Learned estimates of DFT results for possibly hypothetical materials (not calculations)

## cubic polonium(IV) oxide (space group Fm$\bar{3}$m)
ML-r2SCAN+U results
remark: without LO-TO splitting
top optical phonon: 416 cm⁻¹

## orthorhombic Rb$_{2}$Mg$_{3}$GeP$_{4}$ (space group C222)
ML-r2SCAN+rVV10 results
remark: without LO-TO splitting
top optical phonon: 390 cm⁻¹

## BaMg2Sn2O7 (space group P4/nbm)
ML-DFT-r2SCAN results
remark: without LO-TO splitting
top optical phonon: 738 cm⁻¹

## monoclinic sodium yttrium tetrafluoride (space group P2$_{1}$)
ML-DFT-r2SCAN results
remark: without LO-TO splitting
top optical phonon: 482 cm⁻¹